Formula & Space group & Method & Remark & Result \\
\hline
cubic Mo$_3$Ga(100)/monoclinic InTaO$_4$(010) interface & - & ML-r2SCAN+rVV10 with HSE06 band edges & this method failed a lab check & n-type Schottky barrier height 1.3 eV \\
Ca$_3$Cu$_2$Ga$_7$ & No. 65 & ML-DFT (r2SCAN) & - & estimated band gap E$_g$ 0.0 eV \\
BaGaAgWSe$_4$S & No. 2 & ML-hybrid DFT (HSE06) & - & estimated band gap E$_g$ 1.7 eV \\
β-Mo$_2$N(001)/rhombohedral AgScO$_2$(0001) interface & - & ML-r2SCAN+rVV10 with HSE06 band edges & this method failed a lab check & n-type Schottky barrier height 2.6 eV \\